The numbers that follow are not calculations or measurements: all are machine-learned estimates of what the specified method would give. Some random noise has been added.

The ML-predicted r2SCAN meta-GGA prediction for the interface segregation energy (referenced to the dopant inside the semiconductor, negative if the best interface site attracts it) of one manganese atom in an interstitial position located at the Si(100)/TiIr boundary (remark: an idealized interface) is about -2.5 eV.
Question: For a single tungsten interstitial where W meets Ge(111) (remark: an idealized interface), what is the energy of segregation (dopant at the optimal interface site minus dopant in the semiconductor) in ML-predicted r2SCAN meta-GGA? Answer: -3.64 eV.
Next is substitutional bismuth on the Si site at the interface between ZrGa and Si(110) (remark: an idealized interface), where ML-predicted r2SCAN meta-GGA puts the best-site segregation energy (interface minus semiconductor interior) at -1.24 eV.
For a-Al$_2$Hf$_2$O$_7$ on Si(100) with an extra hafnium atom between lattice sites at the interface (remark: an idealized interface; a learned potential made the glass), ML-predicted r2SCAN meta-GGA gives the interfacial dopant segregation energy as -1.8 eV.
Turning to the Sr$_5$Ge$_3$/SiGe(100) heterointerface hosting a single aluminum interstitial (remark: an idealized interface), the ML-predicted r2SCAN meta-GGA segregation energy (negative when the best interface site is more stable than a site inside the semiconductor) amounts to -2.2 eV.
Next is carbon at a site normally held by Si at the plane of contact between a-B$_{0.9}$Hf$_{0.1}$O$_{1.55}$ and Si(100) (remark: an idealized interface; a learned potential made the glass), where ML-predicted r2SCAN meta-GGA puts the segregation energy (best interface site versus semiconductor bulk, negative values favour pile-up) at about -1.2 eV.
The ML-predicted r2SCAN meta-GGA functional places the solute segregation energy (energy with the dopant at its preferred interface site less that with it in the semiconductor) for a single manganese interstitial at the interface that SiGe(100) forms with Ru$_2$Si (remark: an idealized interface) at about -2.52 eV.
Result for germanium at a site normally held by Si located at the Si(110)/Nb$_3$Pt boundary (remark: an idealized interface), ML-predicted r2SCAN meta-GGA level, segregation energy per dopant atom: about 0.14 eV.
The predicted interfacial segregation energy (energy at the preferred interface site, taking the semiconductor interior as zero) for vanadium at an interstitial site at an interface site in the a-Hf$_{0.5}$Zr$_{0.5}$O$_{1.45}$N$_{0.36}$/Si(100) stack (remark: an idealized interface; a learned potential made the glass), using ML-predicted r2SCAN meta-GGA, is -1.28 eV.
The dopant segregation energy that ML-predicted r2SCAN meta-GGA assigns to a single tantalum interstitial at the plane of contact between Pt$_2$Sn$_3$ and Si(100) (remark: an idealized interface) is -2.2 eV.
For the interface segregation energy (lowest-energy interface site minus semiconductor bulk site) for the silver interstitial in the interfacial region of a-Hf$_{0.7}$Al$_{0.3}$O$_{1.59}$N$_{0.18}$/SiGe(100) (remark: an idealized interface; a learned potential made the glass), the ML-predicted r2SCAN meta-GGA value is -1.8 eV.
Turning to an interface between Nb$_3$Pt and Si(100) containing interstitial silver (remark: an idealized interface), the ML-predicted r2SCAN meta-GGA segregation energy (minimum dopant energy over interface sites minus its energy within the semiconductor) amounts to -1.7 eV.
